InAgS2 (P3m1), (10-12) surface | ML-r2SCAN | surface energy: 0.34 J m-2
ZnTi₂N₃(0 0 1) slab (C2/m) | ML-r2SCAN | surface energy: 1.24 J m-2